According to ML-r2SCAN, Ti$_2$Co$_2$Sn in Cmmm has an interband contribution to ε$_2$ at 2 eV of 26.
According to ML-r2SCAN, SrMn$_2$Rh$_3$ in P6/mmm has an interband contribution to ε$_2$ at 2 eV of 20.
At the ML-r2SCAN level, MgIn$_5$Sn in P4/mmm shows an interband contribution to ε$_2$ at 2 eV of 19.
At the ML-r2SCAN level, Y$_8$CSe$_4$ in R$\bar{3}$m shows an interband contribution to ε$_2$ at 2 eV of 9.
According to ML-r2SCAN, Sr3Ga7CoRuAu3 in P-4m2 has an interband contribution to ε$_2$ at 2 eV of 18.
At the ML-r2SCAN level, Ba$_5$Sr$_4$Pt$_{12}$ in I4/mmm shows an interband contribution to ε$_2$ at 2 eV of 13.
According to ML-r2SCAN, ZrPd12Ga3 in P4/mmm has an interband contribution to ε$_2$ at 2 eV of 35.
At the ML-r2SCAN+rVV10 level, Sr$_3$La$_2$Pt$_4$In$_2$ in P$\bar{3}$m1 shows an interband contribution to ε$_2$ at 2 eV of 10.
According to ML-r2SCAN, Cu$_8$Zn$_2$P in Immm has an interband contribution to ε$_2$ at 2 eV of 11.
According to ML-r2SCAN, La$_7$Al$_{12}$TlNi$_7$Ag$_6$ in Immm has an interband contribution to ε$_2$ at 2 eV of 17.
According to ML-r2SCAN, Ba$_2$LaPd$_3$As$_4$ in P$\bar{4}$m2 has an interband contribution to ε$_2$ at 2 eV of 8.
According to ML-r2SCAN, Ce$_2$In$_2$NiPt$_7$ in P4/mmm has an interband contribution to ε$_2$ at 2 eV of 23.
At the ML-r2SCAN level, Sr8In6Si3Pt6 in R3m shows an interband contribution to ε$_2$ at 2 eV of 15.
According to ML-r2SCAN, CaAu6In4 in P-6 has an interband contribution to ε$_2$ at 2 eV of 15.
At the ML-r2SCAN level, Sc3TiAlFe7 in R3m shows an interband contribution to ε$_2$ at 2 eV of 23.
At the ML-r2SCAN level, La6Sn4AsP in C2221 shows an interband contribution to ε$_2$ at 2 eV of 13.
According to ML-r2SCAN, Ba$_2$CrN$_3$ in Cmcm has an interband contribution to ε$_2$ at 2 eV of 4.1.
At the ML-r2SCAN level, Y$_4$Np$_6$Ti$_9$Ga$_{12}$Co$_5$ in P4/mmm shows an interband contribution to ε$_2$ at 2 eV of 22.
At the ML-r2SCAN level, Ca3NbSiMo3 in R-3m shows an interband contribution to ε$_2$ at 2 eV of 21.
At the ML-r2SCAN level, TaBe$_2$C$_2$ in P$\bar{3}$m1 shows an interband contribution to ε$_2$ at 2 eV of 4.8.
According to ML-r2SCAN, Sc2Rh3Sb in P-3m1 has an interband contribution to ε$_2$ at 2 eV of 14.
At the ML-r2SCAN level, OPt$_3$ in I4/mmm shows an interband contribution to ε$_2$ at 2 eV of 21.
At the ML-r2SCAN level, W$_2$Cr$_3$Si in R$\bar{3}$m shows an interband contribution to ε$_2$ at 2 eV of 29.
At the ML-r2SCAN level, MnZn$_6$Al$_2$ in C2/m shows an interband contribution to ε$_2$ at 2 eV of 35.